LiFeIr3Al in P-6, hexagonal, neutral Fe vacancy (VFe), Fe-rich conditions by ML-r²SCAN -> formation enthalpy 2.3 eV
Ca2TaMoO6 in P2_1/m, monoclinic by ML-r²SCAN+U -> shear modulus of elasticity 88 GPa
LaY3Sc4O12 in Pm, monoclinic, Y_La + La_Y antisite pair, charge: 0 by ML-r²SCAN -> formation energy of a pair of neighbouring anti-site defects 0.0 eV
Th3Mg5TiFe3Ir6 in Immm, orthorhombic by ML-r²SCAN -> shear modulus of elasticity 47 GPa
CaGa2Ge in Pnma, orthorhombic by ML-r²SCAN -> plasma frequency 2.9 eV
Th2Al5ReOs2 in Imm2, orthorhombic by ML-r²SCAN+rVV10 -> enthalpy of formation -0.5 eV atom⁻¹
amorphous Ta31Al31Y20Si18 oxide by ML-r²SCAN (remark: a learned potential made the glass) -> ΔEf -3.2 eV atom⁻¹
Sc3CoGa in Fmmm, (001) surface by ML-GGA-PBEsol -> E_vac − EF 3.5 eV